Estimated by a model fitted to DFT

## P-6m2 TaN(11-20) on C2/m Ca3V2O8(201)
estimated r2SCAN+rVV10 results
remark: this method failed a lab check: work of separation
separation work: 1.98 J m⁻²

## tetragonal Ti5Si4(101) grown on hexagonal YB2(10-11)
estimated r2SCAN+rVV10 results
separation work: 2.88 J m⁻²

## orthorhombic ZrGe2(010) grown on rhombohedral NaInS2(10-14)
estimated r2SCAN+rVV10 results
remark: this method failed a lab check: work of separation
separation work: 1.53 J m⁻²

## Immm K2PtS2(001) on I41/amd YVO4(100)
estimated r2SCAN+rVV10 results
separation work: 0.35 J m⁻²